Fe$_{2}$GaIrO$_{6}$ in R3, No. 146, neutral vacant Fe site, Fe-rich growth conditions by ML-r2SCAN+U -> formation energy 3.22 eV